Surrogate-model predictions

ML-HSE06 predicts that the 1NN complex of As occupying one O site with N on the O sublattice in orthorhombic Si2N2O has a binding energy (positive if they attract) (As_O(+2) + N_O(0) → As_O–N_O(+2)) of 1.74 eV.